Machine-learning estimates for real and hypothetical materials (not simulated directly).

ML-DFT (r2SCAN) run on monoclinic AlAuAgBa2 [P21/m] finished: interband ε2 (1.5 eV) = 18.7
ML-r2SCAN+rVV10 run on monoclinic AuTeS3 [C2/m] finished: interband ε2 (1.5 eV) = 6.10
ML-DFT (r2SCAN) run on orthorhombic Ag3Zn4Al3Ba3 [Cmm2] finished: interband ε2 (1.5 eV) = 23.5
ML-DFT (r2SCAN) run on orthorhombic Ga6Ti4YLa [Imm2] finished: interband ε2 (1.5 eV) = 24.4
ML-DFT (r2SCAN) run on tetragonal VEuTeO6 [I41md] finished: interband ε2 (1.5 eV) = 1.07
ML-DFT (r2SCAN) run on rhombohedral IrFe6Sb [R-3m] finished: interband ε2 (1.5 eV) = 25.5
ML-DFT (r2SCAN) run on hexagonal Al3NiTa3Ge2 [P-62m] finished: interband ε2 (1.5 eV) = 28.9
ML-DFT (r2SCAN) run on orthorhombic Au8Ga7In2Sr2 [Amm2] finished: interband ε2 (1.5 eV) = 31.9
ML-DFT (r2SCAN) run on orthorhombic AgY4S3 [Cmmm] finished: interband ε2 (1.5 eV) = 15.3
ML-DFT (r2SCAN) run on hexagonal RhPt13CrCa9 [P63mc] finished: interband ε2 (1.5 eV) = 26.2
ML-DFT (r2SCAN) run on hexagonal Zr3IrO2Zn3 [P-62m] finished: interband ε2 (1.5 eV) = 18.7
ML-DFT (r2SCAN) run on Ca2Pd3Ni [R-3m] finished: interband ε2 (1.5 eV) = 26.0
ML-DFT (r2SCAN) run on monoclinic RhCu2Fe3Al3Sr5 [C2/m] finished: interband ε2 (1.5 eV) = 18.2
ML-DFT (r2SCAN) run on cubic GaAgCuTa [F-43m] finished: interband ε2 (1.5 eV) = 24.4
ML-DFT (r2SCAN) run on YPd14Bi [P4/mmm] finished: interband ε2 (1.5 eV) = 27.7
ML-DFT (r2SCAN) run on orthorhombic Pt2Ag3Cu2 [Cmmm] finished: interband ε2 (1.5 eV) = 19.7
ML-DFT (r2SCAN) run on tetragonal Ni2Ti2Sc [I4/mmm] finished: interband ε2 (1.5 eV) = 23.8
ML-DFT (r2SCAN) run on hexagonal In2V [P6/mmm] finished: interband ε2 (1.5 eV) = 28.5
ML-DFT (r2SCAN) run on hexagonal Mg2SeIn [P63/mmc] finished: interband ε2 (1.5 eV) = 14.1
ML-r2SCAN+rVV10 run on orthorhombic Mg2Ca6Sb [Fmmm] finished: interband ε2 (1.5 eV) = 13.3
ML-DFT (r2SCAN) run on trigonal ordered Ba0.5Sr0.5NiGe [P-3m1] finished: interband ε2 (1.5 eV) = 14.3
ML-DFT (r2SCAN) run on monoclinic Cd3CuMg [P21/m] finished: interband ε2 (1.5 eV) = 33.8
ML-DFT (r2SCAN) run on orthorhombic Al3Ag2OsZrHf2 [Amm2] finished: interband ε2 (1.5 eV) = 22.9
ML-DFT (r2SCAN) run on cubic La5Mg3Si18Pd4 [F-43m] finished: interband ε2 (1.5 eV) = 22.6